# Learned estimates of DFT results for possibly hypothetical materials (not simulated directly)

amorphous Al0.4Si0.34Ca0.26O1.54 was studied in ML-r2SCAN with HSE06's shift (remark: a learned potential made the glass; this method failed a lab check), where its predicted Tauc bandgap Eg equals 6.2 eV.